Neural-network predictions for known or invented materials

ML-r2SCAN predicts that Ca4GaMn2Zn in Fm-3m has an average interband ε₂ between 800 and 2500 nm of 25.

ML-r2SCAN predicts that BaCu10Ru8Sr2Zn4 in I4/mmm has an average interband ε₂ between 800 and 2500 nm of 38.

ML-r2SCAN predicts that FeMgPdPt in F-43m has an average interband ε₂ between 800 and 2500 nm of 30.

ML-r2SCAN predicts that AuEuP in P63/mmc has an average interband ε₂ between 800 and 2500 nm of 13.

ML-r2SCAN+rVV10 predicts that Bi6Eu2In in C2/m has an average interband ε₂ between 800 and 2500 nm of 55.

ML-r2SCAN gives Ge4Ir3RuSn2 in P-4m2 an average interband ε₂ between 800 and 2500 nm of 28.

ML-r2SCAN gives Co7Cu5Y4 in Pm-3m an average interband ε₂ between 800 and 2500 nm of 38.

ML-r2SCAN predicts that ordered TaMo0.75W0.25 in Pmmn has an average interband ε₂ between 800 and 2500 nm of 30.

ML-r2SCAN gives CrPd2Pt in I-4m2 an average interband ε₂ between 800 and 2500 nm of 56.

ML-r2SCAN gives La8Rh3Ag2 in Cmmm an average interband ε₂ between 800 and 2500 nm of 41.

ML-r2SCAN gives Ga8La3Pt3 in C2/m an average interband ε₂ between 800 and 2500 nm of 44.

ML-r2SCAN+rVV10 gives Er8Mg3S9 in P4122 an average interband ε₂ between 800 and 2500 nm of 29.

ML-r2SCAN predicts that Ga5Li3Mn8 in Pm-3m has an average interband ε₂ between 800 and 2500 nm of 32.

ML-r2SCAN gives BaF12Mn4 in Im-3m an average interband ε₂ between 800 and 2500 nm of 2.

ML-r2SCAN predicts that NbSb2Ti in Pm has an average interband ε₂ between 800 and 2500 nm of 27.

ML-r2SCAN gives DyPtAs in Pnma an average interband ε₂ between 800 and 2500 nm of 16.

ML-r2SCAN+rVV10 gives LaSe3Sr2 in P-3m1 an average interband ε₂ between 800 and 2500 nm of 4.

ML-r2SCAN gives Zr3InAu2Al3 in P-62m an average interband ε₂ between 800 and 2500 nm of 36.

ML-r2SCAN gives B2Fe3Zr in Im-3m an average interband ε₂ between 800 and 2500 nm of 39.

ML-r2SCAN predicts that PrPdPt in Imma has an average interband ε₂ between 800 and 2500 nm of 43.

ML-r2SCAN+rVV10 predicts that Cu3SiTe4 in I-42m has an average interband ε₂ between 800 and 2500 nm of 5.

ML-r2SCAN gives AlLa2Sn2 in C2/m an average interband ε₂ between 800 and 2500 nm of 28.

ML-r2SCAN predicts that MnRuTaZn in P4mm has an average interband ε₂ between 800 and 2500 nm of 31.

ML-r2SCAN gives Zr6NAs2 in C2/m an average interband ε₂ between 800 and 2500 nm of 32.